Machine-learning estimates, not calculations

Task: estimate the estimated HSE06 result for Ge on Hf's site next to a vacancy of Hf in HfSiO4 in I41/amd (remark: shallow levels aren't counted).
Answer: transition level ε(4-/6-) measured from the VBM 5.97 eV

Q: What does ML-HSE06 give for Mg on Al's site next to Na on Al's site in rhombohedral LaAlO3 in R-3c (remark: shallow levels aren't counted)?
A: The transition level ε(0/-) measured from the VBM is 0.6 eV.

Task: estimate the surrogate HSE06 result for As replacing O paired with I replacing O (As_O–I_O) in wurtzite BeO (remark: shallow levels aren't counted).
Answer: transition level ε(4+/3+) measured from the VBM 0.27 eV

Q: What does estimated HSE06 give for In on Ga's site next to La on Ga's site in wurtzite GaN in P63mc (remark: shallow levels aren't counted)?
A: The transition level ε(+/0) measured from the VBM is 0.21 eV.

Q: What does ML-predicted HSE06 give for N replacing O paired with Sn replacing Zr (N_O–Sn_Zr) in monoclinic ZrO2 in #14 (remark: shallow levels aren't counted)?
A: The transition level ε(3+/2+) measured from the VBM is 1.7 eV.

Task: estimate the surrogate HSE06 result for Li replacing Zn paired with S replacing O (Li_Zn–S_O) in ZnGaInO4 in #10 (an ordered alloy) (remark: shallow levels aren't counted).
Answer: transition level ε(+/-) measured from the VBM 1.69 eV

Q: What does ML-HSE06 give for K on Si's site next to Mn on Zr's site in ZrSiO4 in I41/amd (remark: shallow levels aren't counted)?
A: The transition level ε(4-/5-) measured from the VBM is 5.11 eV.

Q: What does ML-estimated HSE06 give for F on Te's site next to Sc on Cd's site in zinc-blende CdTe in F-43m (remark: shallow levels aren't counted)?
A: The transition level ε(2+/0) measured from the VBM is 1.08 eV.

Q: What does ML-HSE06 give for P replacing Al paired with Ni at an interstitial site (P_Al–Ni_i) in alpha-Al2O3 in #167 (remark: shallow levels aren't counted)?
A: The transition level ε(2-/3-) measured from the VBM is 7.29 eV.

Q: What does ML-HSE06 give for Li replacing Al paired with Cl at an interstitial site (Li_Al–Cl_i) in AlN (remark: shallow levels aren't counted)?
A: The transition level ε(2+/+) measured from the VBM is 0.11 eV.

Q: What does ML-HSE06 give for Cu at an interstitial site paired with H at an interstitial site (Cu_i–H_i) in Si (remark: shallow levels aren't counted)?
A: The transition level ε(2+/0) measured from the VBM is 0.04 eV.

Task: estimate the ML-estimated HSE06 result for an As-on-B antisite paired with P replacing B (As_B–P_B) in zinc-blende BAs (remark: shallow levels aren't counted).
Answer: transition level ε(2+/+) measured from the VBM 1.04 eV

Q: What does ML-estimated HSE06 give for a P-on-In antisite paired with Cl at an interstitial site (P_In–Cl_i) in InP (remark: shallow levels aren't counted)?
A: The transition level ε(0/-) measured from the VBM is 1.23 eV.

Task: estimate the ML-estimated HSE06 result for Se replacing O paired with Li at an interstitial site (Se_O–Li_i) in ferroelectric orthorhombic HfO2 (remark: shallow levels aren't counted).
Answer: transition level ε(5+/3+) measured from the VBM 0.92 eV

Task: estimate the surrogate HSE06 result for Na on Zn's site next to Si on O's site in wurtzite ZnO in P63mc (remark: shallow levels aren't counted).
Answer: transition level ε(3+/+) measured from the VBM 1.13 eV

Task: estimate the ML-HSE06 result for F on O's site next to Mo on Sc's site in cubic Sc2O3 in Ia-3 (remark: shallow levels aren't counted).
Answer: transition level ε(-/2-) measured from the VBM 5.23 eV

Task: estimate the estimated HSE06 result for B replacing C paired with Zr replacing Si (B_C–Zr_Si) in 4H-SiC (remark: shallow levels aren't counted).
Answer: transition level ε(0/-) measured from the VBM 1.18 eV

Q: What does ML-HSE06 give for B on Sn's site next to Mo on Sn's site in rutile SnO2 in P42/mnm (remark: shallow levels aren't counted)?
A: The transition level ε(2+/+) measured from the VBM is 0.17 eV.

Task: estimate the estimated HSE06 result for C replacing O paired with Y replacing Si (C_O–Y_Si) in α-quartz SiO2 in #154 (remark: shallow levels aren't counted).
Answer: transition level ε(3+/+) measured from the VBM 1.64 eV

Q: What does surrogate HSE06 give for N replacing O paired with Cl at an interstitial site (N_O–Cl_i) in anatase TiO2 (remark: shallow levels aren't counted)?
A: The transition level ε(6+/0) measured from the VBM is 2.03 eV.

Task: estimate the ML-predicted HSE06 result for Ca on Ga's site next to a vacancy of O in beta-Ga2O3 in C2/m (remark: shallow levels aren't counted).
Answer: transition level ε(+/-) measured from the VBM 3.27 eV

Task: estimate the ML-predicted HSE06 result for Pt at a substitutional site paired with Si at a substitutional site (Pt_Ge–Si_Ge) in Ge (remark: shallow levels aren't counted).
Answer: transition level ε(0/-) measured from the VBM 0.47 eV

Task: estimate the surrogate HSE06 result for Hf on Ca's site next to Si on Ca's site in CaF2 in Fm-3m (remark: shallow levels aren't counted).
Answer: transition level ε(+/0) measured from the VBM 7.5 eV

Task: estimate the ML-predicted HSE06 result for H at a substitutional site paired with Ti at a substitutional site (H_C–Ti_C) in C in #227 (remark: shallow levels aren't counted).
Answer: transition level ε(-/2-) measured from the VBM 4.23 eV